Al0.9375Ga0.0625As0.3125P0.25Sb0.4375–zinc selenide heterointerface grown on ZnSe(001) by ML-HSE06+SOC => estimated band gap of the second layer 2.37 eV
In0.25Ga0.75As0.3125Sb0.6875–In0.125Al0.375Ga0.5Sb heterointerface grown on InP(110) by ML-HSE06+SOC => estimated band gap of the second layer 0.72 eV
Si0.21875Ge0.78125/Al0.75Ga0.25As on Ge(001) by ML-HSE06+SOC => estimated band gap of the second layer 1.86 eV
ZnS0.375Te0.625/Al0.9375Ga0.0625P0.9375Sb0.0625 on In0.5Al0.5As(001) by ML-HSE06+SOC => estimated band gap of the second layer 1.25 eV
InxGa1−xSb (x = 0.3125)–InxAl1−xSb (x = 0.1875) heterointerface grown on GaSb(110) by ML-HSE06+SOC => estimated band gap of the second layer 1.23 eV
Al0.625Ga0.375N/In0.0625Al0.0625Ga0.875N on InN(0001) by ML-HSE06+SOC => estimated band gap of the second layer 1.38 eV
In0.5Al0.5As/In0.3125Al0.6875As0.5625Sb0.4375 on InP(110) by ML-HSE06+SOC => estimated band gap of the second layer 1.31 eV
AlxGa1−xAs (x = 0.6875)–In0.8125Al0.0625Ga0.125As0.25P0.75 heterointerface grown on GaAs(001) by ML-HSE06+SOC => estimated band gap of the second layer 1.35 eV
Si1−xGex (x = 0.78125)–Si1−xGex (x = 0.875) heterointerface grown on Si(001) by ML-HSE06+SOC => estimated band gap of the second layer 0.527 eV
InxAl1−xAs (x = 0.4375)–In0.875Ga0.125As0.25P0.75 heterointerface grown on Al0.125Ga0.875P(110) by ML-HSE06+SOC => estimated band gap of the second layer 0.84 eV
InxGa1−xSb (x = 0.125)–indium antimonide heterointerface grown on In0.5625Al0.4375Sb(001) by ML-HSE06+SOC => estimated band gap of the second layer 0.116 eV
Si0.78125Ge0.09375Sn0.125/Si0.625Ge0.25Sn0.125 on GaAs(110) by ML-HSE06+SOC => estimated band gap of the second layer 0.79 eV
InxAl1−xP (x = 0.6875)–InxAl1−xAs (x = 0.5625) heterointerface grown on In0.3125Ga0.6875As(001) by ML-HSE06+SOC => estimated band gap of the second layer 1.34 eV
In0.25Ga0.75As/Si0.90625Sn0.09375 on Ge(110) by ML-HSE06+SOC => estimated band gap of the second layer 0.84 eV
In0.3125Ga0.6875As/Al0.625Ga0.375As0.5Sb0.5 on In0.75Al0.25As(001) by ML-HSE06+SOC => estimated band gap of the second layer 1.42 eV
AlxGa1−xAs (x = 0.3125)–AlxGa1−xSb (x = 0.875) heterointerface grown on In0.482Al0.518As(110) by ML-HSE06+SOC => estimated band gap of the second layer 0.85 eV
InxGa1−xP (x = 0.625)–In0.5625Al0.4375As0.9375P0.0625 heterointerface grown on InP(001) by ML-HSE06+SOC => estimated band gap of the second layer 1.34 eV
zinc selenide–Al0.375Ga0.625As0.75P0.25 heterointerface grown on GaAs(001) by ML-HSE06+SOC => estimated band gap of the second layer 1.93 eV
Al0.0625Ga0.9375As0.4375Sb0.5625–Al0.1875Ga0.8125As0.3125Sb0.6875 heterointerface grown on InP(001) by ML-HSE06+SOC => estimated band gap of the second layer 0.87 eV
InxGa1−xP (x = 0.75)–AlxGa1−xSb (x = 0.4375) heterointerface grown on CdSe(001) by ML-HSE06+SOC => estimated band gap of the second layer 1.12 eV
InxAl1−xP (x = 0.8125)–Al0.8125Ga0.1875As0.75Sb0.25 heterointerface grown on In0.3125Ga0.6875As(001) by ML-HSE06+SOC => estimated band gap of the second layer 1.62 eV
MgxZn1−xO (x = 0.1875)–InxAl1−xN (x = 0.1875) heterointerface grown on GaN(0001) by ML-HSE06+SOC => estimated band gap of the second layer 3.57 eV
GaAs0.3125Sb0.6875/InP on In0.375Ga0.625As(110) by ML-HSE06+SOC => estimated band gap of the second layer 1.43 eV
InxGa1−xAs (x = 0.5625)–MgSe1−xTex (x = 0.5625) heterointerface grown on GaSb(110) by ML-HSE06+SOC => estimated band gap of the second layer 2.83 eV